Estimated by a model fitted to DFT

hexagonal Ta2GaC(0001)/trigonal IrGe4(10-11)
functional: ML-r2SCAN+rVV10
work of separation: 3.7 J/m²